| Formula | Space group | Case | Functional | Remark | Result |
|---|---|---|---|---|---|
| P3₁21 IrGe₄(0001) on a F4̄3m ZnSe(100) substrate | - | - | ML-r²SCAN+rVV10 | this method failed a lab check | interface separation energy 1.1 J/m^2 |
| Fm3̄m Ca(111) contact on R3̄m RbPrSe₂(0001) | - | - | ML-r²SCAN+rVV10 with HSE06 band edges | this method failed a lab check; 4f levels left out | n-type Schottky barrier 2.4 eV |
| Na₂InAlSn₄ | #4 | - | ML-DFT-PBEsol | - | bulk modulus K 40 GPa |
| SrCu₃Fe₂Sb₂O₁₂ | #201 | - | ML-r²SCAN+U and HSE06 | - | ion-clamped dielectric constant 4.9 |
| Ca₃V₂O₈ | #64 | - | ML-r²SCAN0 | without LO-TO splitting | highest optical phonon frequency at Γ 953 1/cm |
| LiB₂O₂N | #82 | - | ML-DFT-r2SCAN | - | static dielectric constant 8 |
| Pt | Fm-3m | dilute Cu solute | ML-DFT-r2SCAN | - | heat of solution ΔH_sol from the pure element -0.4 eV |
| WSSe monolayer (Se side down) contacted by Cu(100) | - | - | ML-r²SCAN+rVV10 with HSE06 band edges | this method failed a lab check | n-type Schottky barrier 0.9 eV |
| Ag₄Bi₂O₅ | #52 | Bi_O defect | ML-r²SCAN with HSE06 band edges | further charges may be stable | (+1/0) level relative to the valence band maximum 1.4 eV |
| Y₆SiS₅ | #12 | - | ML-r²SCAN+rVV10, quasi-harmonic to first order | - | direction-averaged linear expansion coefficient α_L(300 K) computed with the r2SCAN functional 10 ppm/K |
| TaAg₅Bi₂Se₄S₄(0001) | #143 | from the bulk band edges | ML-r²SCAN+rVV10 | - | E_vac − E_VBM 5.6 eV |
| film of Pd(111) on TaN-ended ε-Fe2N-type Ta₂N(1̄21̄1) | - | - | ML-r²SCAN+rVV10 | this method failed a lab check | work of interfacial separation per unit area 4.6 J/m^2 |
| Fe₂CoNi₂(213) | #139 | - | ML-r²SCAN+rVV10 | - | work function φ 4.6 eV |
| TlGeSe₃ | #144 | - | ML-r²SCAN and HSE06 | - | static dielectric constant 19 |
| Gd₂Hf₂O₇ | #2 | - | ML-r²SCAN and HSE06 | - | static dielectric constant 18 |
| Re₃CoOs | #38 | - | ML-DFT-r2SCAN | - | predicted VBM–CBM gap 0.0 eV |
| Pt₂HfO₆ | #31 | - | ML-DFT-r2SCAN | - | predicted VBM–CBM gap 1.0 eV |
| Lu6Al5Ga5O24 | P1 | at 300 K | ML-DFT-r2SCAN | - | isotopically pure κ_ph 6 W/(m·K) |
| Co₀.₅₇Ti₀.₂₇P₀.₁₆ amorphous alloy | - | - | ML-DFT-r2SCAN | a learned potential made the glass | per-atom formation energy -0.4 eV per atom |
| monolayer SnO on TiTe2 | - | - | ML-r²SCAN+rVV10 with HSE06 band edges | this method failed a lab check | n-type Schottky barrier 2.7 eV |
| amorphous silicon scandium oxynitride (Si₀.₉₃Sc₀.₀₇O₁.₁₉₆N₀.₅₁₃) | - | - | ML-DFT-r2SCAN | a learned potential made the glass | ΔE_form -2.3 eV per atom |
| F4̄3m CuI(111)B/P3̄m1 La₂O₂S(0001) | - | - | ML-r²SCAN+rVV10 with HSE06 band edges | - | hole barrier from CuI into La₂O₂S 0.9 eV |
| BiNi2LaO6 | R3 | - | ML-r²SCAN+U | - | predicted VBM–CBM gap 1.1 eV |
| Ti₂CrC₃ | #164 | - | ML-PBEsol + spin-orbit coupling | - | ρ(300 K) 57 micro-ohm cm |